Estimates, from a fitted model

For each compound: ML-estimated polycrystalline bulk modulus [GPa]; ML-estimated average atomic volume [Å³]; ML-estimated thermal conductivity [W/(m K)]; ML-estimated highest phonon frequency ω_max [cm^-1]; ML-estimated formation enthalpy [eV per atom]
VGaO4 | 111, 11.91, 3.9, 990, -2.29
Ba2LaVP4 | 55, 26.3, 1.5, 411, -1.19
NaH2 (space group Fm-3m) | 17.2, 11.98, 5.3, 1252, -0.21
Hf0.3Zr0.7 (space group P6_3/mmc, #194) | 97, 23.0, 20, 153, -0.06
Ca0.08Mn0.92Ga2Cl8 | 13.7, 27.5, 1.1, 413, -1.44
CsEuNi4As4 | 46.1, 20.2, 11, 280, -0.60
K0.5Na1.5MgC2O6 | 62, 11.12, 2.4, 1475, -2.13
Sc6Bi5 | 66, 25.5, 3.3, 228, -0.81